Estimated by a model fitted to DFT

According to ML-HSE06, Mg substituting for La paired with K in an interstitial position in hexagonal La2O3 (remark: shallow levels aren't counted) has a (+/0) thermodynamic transition level above the valence band edge of 0.68 eV. According to ML-predicted HSE06, Ag substituting for Y paired with Li substituting for Y in C-type Y2O3 (remark: shallow levels aren't counted) has a (0/-) thermodynamic transition level above the valence band edge of 1.25 eV.